# Neural-network predictions for real and hypothetical materials

BaMg2Cl6 (R-3) was studied in ML-HSE06, where its predicted band gap Eg equals 6.7 eV.

Within ML-HSE06, AgCdGaS3 (P212121) is found to have a predicted band gap Eg of 2.1 eV.

orthorhombic ScAl4P5 (Cmc21, #36) was studied in ML-HSE06, where its predicted band gap Eg equals 2.2 eV.

monoclinic ordered MgSi0.25Sn0.75Te (C2/m, #12) was studied in ML-HSE06, where its predicted band gap Eg equals 0.1 eV.

Within ML-HSE06, Ag8MoIrO8 (R3m) is found to have a predicted band gap Eg of 0.4 eV.

trigonal K3Hf2MoO9 (P-3m1, #164) was studied in ML-HSE06, where its predicted band gap Eg equals 0.0 eV.

Within ML-HSEsol, triclinic BV3O6 (P-1, #2) is found to have a predicted band gap Eg of 2.2 eV.

tetragonal Sr4Sn9Te13 (I4/m, #87) was studied in ML-HSE06, where its predicted band gap Eg equals 0.9 eV.

rhombohedral Ca15Mg2Ni3Ir5O30 (R-3c, #167) was studied in ML-HSE06, where its predicted band gap Eg equals 0.9 eV.

Within ML-HSE06, monoclinic K2Ba8Mn3Ni3O2 (C2, #5) is found to have a predicted band gap Eg of 0.0 eV.

antifluorite Rh2P was studied in ML-HSE06, where its predicted band gap Eg equals 0.0 eV.

monoclinic ordered KHg0.5Cd0.5F3 (P21/c, #14) was studied in ML-HSE06, where its predicted band gap Eg equals 3.9 eV.